Estimates for ideal, clean interfaces

ML-estimated r2SCAN+rVV10 run on NiSi2(111) on top of TaN(10-10) (P-62m) finished: work of separation = 2.99 J/m²
ML-estimated r2SCAN+rVV10 run on Ru5Si3(110) on top of ScPd3(110) finished: work of separation = 4.21 J/m²
ML-estimated r2SCAN+rVV10 run on P6/mmm TaB2(0001) on I4/mmm NbGa3(112) finished: work of separation = 4.3 J/m²
ML-estimated r2SCAN+rVV10 run on Hf3AlN(001) on top of ZnO(10-10) (remark: this method failed a lab check: work of separation) finished: work of separation = 2.54 J/m²
ML-estimated r2SCAN+rVV10 run on Cu2ZnGeTe4(100) on top of InGaO3(11-20) finished: work of separation = 0.59 J/m²
ML-estimated r2SCAN+rVV10 run on Nb6C5(021) on top of Rh(111) finished: work of separation = 3.99 J/m²
ML-estimated r2SCAN+rVV10 run on TiSi2(021) (Cmcm) on top of Sr2NBr(0001) (remark: this method failed a lab check: work of separation) finished: work of separation = 0.24 J/m²
ML-estimated r2SCAN+rVV10 run on Ta2N(0001) on top of CdTe(111)B (remark: this method failed a lab check: work of separation) finished: work of separation = 2.63 J/m²
ML-estimated r2SCAN+rVV10 run on KH(110) on top of GdScO3(001) finished: work of separation = 0.9 J/m²
ML-estimated r2SCAN+rVV10 run on CrSb(0001) on top of HoTl(100) finished: work of separation = 2.53 J/m²
ML-estimated r2SCAN+rVV10 run on Fm-3m K2SnCl6(110) on R-3c AlF3(11-20) finished: work of separation = 0.62 J/m²
ML-estimated r2SCAN+rVV10 run on Pm-3m BaNbO3(100) on C2/m CuAl(10-1) finished: work of separation = 1.81 J/m²
ML-estimated r2SCAN+rVV10 run on LiZn(111) on top of Cu2SnTe3(121) finished: work of separation = 1.41 J/m²
ML-estimated r2SCAN+rVV10 run on Fm-3m Mg2Si(111) on Cmc21 Cs2S3(110) finished: work of separation = 0.33 J/m²
ML-estimated r2SCAN+rVV10 run on Im-3m W(110) on I4/mcm Fe2B(001) finished: work of separation = 5.85 J/m²
ML-estimated r2SCAN+rVV10 run on LaPt2(110) on top of SrMg2Bi2(10-11) (remark: this method failed a lab check: work of separation) finished: work of separation = 1.57 J/m²